# Neural-network predictions for real and hypothetical materials (not first-principles results)

Compound & Space group & System & Theory & Remark & Result \\
\hline
Li7 Mn9 O32 Rh7 & P1 & - & ML-r2SCAN+U & - & modulus of elasticity in shear 61 GPa \\
Hg1 Se3 Zn2 & Cc & Pd-for-Zn substitution (Pd(Zn)) & ML-r2SCAN+rVV10 with HSE06 band edges & further charges may be stable & (+1/0) defect level above the top of the valence band 0.35 eV \\
glassy Bi₀.₆₆Ba₀.₃₄O₁.₃₃ & - & - & ML-r2SCAN+rVV10 & a learned potential made the glass & formation energy per atom -1.78 eV atom⁻¹ \\
glassy Al₈As₂₆Ga₅Ge₂₄Se₃₇ & - & - & ML-HSE06 hybrid DFT & a learned potential made the glass & estimated gap without tail states 1.94 eV \\
1T-TaSe₂/1L-ZrSe₂ junction & - & - & ML-r2SCAN+rVV10 & - & unrelaxed work of adhesion 0.27 J/m² \\
Co(CH₄As₂S)₂(SCAs)₂ & P1̄ & - & ML-r2SCAN+rVV10 & - & heat of formation -0.08 eV atom⁻¹ \\
glassy Hf₀.₆₁Sr₀.₂₄Al₀.₁₅O₁.₆₈₅ & - & - & ML-r2SCAN with HSE06's shift & a learned potential made the glass; this method failed a lab check & estimated optical band gap (Tauc) 5.58 eV \\
Pb (111) bonded to orthorhombic perovskite-type YAlO₃ (001) & - & - & ML-r2SCAN+rVV10 with HSE06 band edges & - & n-type Schottky barrier height 3.40 eV \\
In1 Mg1 Zr6 & P4/mmm & Zr and Mg on each other's sites, charge: 0 & ML-r2SCAN meta-GGA & - & swap energy ΔE_swap for two nearby atoms 0.39 eV \\
Ag3 La1 Sn2(112̄) surface & C2/m & - & ML-r2SCAN+rVV10 & - & vacuum work function 4.10 eV \\
Ta in Au at 850 K & - & - & ML-r2SCAN meta-GGA & - & free energy of grain boundary segregation -0.15 eV \\
glassy SiLuOxNy (Si:Lu = 73:27, O:N = 50:50) & - & - & ML-r2SCAN+rVV10 & a learned potential made the glass & Young's modulus 142 GPa \\
amorphous Zr64La16Hf11Ta9 oxide & - & - & ML-r2SCAN+rVV10 & a learned potential made the glass & ρ 6.34 g/cm³ \\
HoAgSn & P63mc & - & ML-r2SCAN meta-GGA & - & heat of formation -0.66 eV atom⁻¹ \\
Mg19SiN10S2 & P63/mmc & (10-10) surface & ML-r2SCAN meta-GGA & - & surface energy 1.17 J/m² \\
Mo1 Ni2 O5 & I4mm & - & ML-r2SCAN+U & - & modulus of elasticity in shear 41.5 GPa \\
Cu2HgSnS4 & Pc & - & ML-r2SCAN meta-GGA & - & ion-clamped dielectric constant 11.9 \\
Ag2 Ge1 Hg1 S2 Te2 & C2 & Cu-for-Hg substitution (Cu(Hg)) & an ML model of the study of a defect (r2SCAN+rVV10, against HSE06's band edges) & further charges may be stable & defect formation energy (DFE) with E_F at the center of the band gap, under defect-favoring growth conditions 0.35 eV \\
Mg3Ni2Ti5N10 & Cm & (100) surface & ML-r2SCAN meta-GGA & - & r2SCAN-calculated hydrogen adsorption energy ΔE_H -0.74 eV \\
Mn2 P8 Tl7 & F4̄3m & - & ML-r2SCAN+rVV10 & - & B_0 42.5 GPa \\
P-1 CaGe2O5(10-1) on Immm Rb2PtS2(001) & - & - & ML-r2SCAN+rVV10 with HSE06 band edges & - & barrier height for holes going from CaGe₂O₅ to Rb₂PtS₂ -3.08 eV \\
Ni(001) on Sc2Si2O7(111) (thortveitite structure) & - & - & ML-r2SCAN+rVV10 with HSE06 band edges & - & n-type Schottky barrier height 2.20 eV \\
F1 Na1 Nb6 O15 & Amm2 & - & ML-HSE06 hybrid DFT & - & estimated band-gap energy 3.23 eV \\
MgS/InₓGa₁₋ₓAs (x = 0.4375) heterojunction, pseudomorphic on GaAs(110) & - & - & ML-HSE06 with spin–orbit coupling & this method failed a lab check & barrier height for holes going from MgS to In₀.₄₃₇₅Ga₀.₅₆₂₅As -2.49 eV \\
Mn9 Si1(101̄4) surface & R3̄m & - & ML-r2SCAN meta-GGA & - & surface energy 1.69 J/m² \\
TlY(CO3)2 & C2/c & - & ML-r2SCAN meta-GGA & - & effective mass of electrons 1.49 m_0 \\
Mg2 N3 Nb1 & Cmme & N vacancy defect (Vac(N)) & ML-DD-RSH-CAM & further charges may be stable & (+1/0) defect level above the top of the valence band 2.66 eV \\
glassy K₀.₅₅Ta₀.₄₅O₁.₄ & - & - & ML-r2SCAN meta-GGA & a learned potential made the glass & ε(0) 11.0 \\
Au3 Fr1 K2 Sb2 & R3̄m & - & ML-r2SCAN+rVV10 & - & effective mass of electrons 0.238 m_0 \\
In1 N5 Ti1 Zr2(010) surface & Cmc2₁ & from the bulk band edges & ML-r2SCAN meta-GGA & - & E_vac − E_VBM 5.40 eV \\
GeTe2 & C2/c & - & ML-r2SCAN+rVV10 & - & modulus of elasticity in shear 10.4 GPa \\
Sr (001) bonded to molybdenum disilicide-type WSi₂ (101) & - & - & ML-r2SCAN+rVV10 & this method failed a lab check & interfacial cleavage energy 2.06 J/m² \\